Surrogate-model predictions for possibly hypothetical materials (not calculations)

Co13Si4Ni18Au (space group R-3m) by ML-r2SCAN -> plasma frequency ω_p 4.23 eV
Y2InC (space group P63/mmc) by ML-r²SCAN, from the Fermi surface -> average plasma frequency ω_p 3.48 eV
Ni2IrSi (space group Pm-3n) by ML-r2SCAN -> plasma frequency ω_p 3.31 eV
Y2NbIr4Si3 (space group P-4m2) by ML-r2SCAN -> plasma frequency ω_p 2.64 eV
Sr2GeAsN (space group P1) by ML-r²SCAN+rVV10 -> plasma frequency ω_p 0.91 eV
Mg6DyPt (space group R-3m) by ML-r2SCAN -> plasma frequency ω_p 4.60 eV
HfPdAs2 (space group P4/nmm) by ML-r2SCAN -> plasma frequency ω_p 4.60 eV
Ni2InSb3 (space group Imm2) by ML-r2SCAN -> plasma frequency ω_p 4.35 eV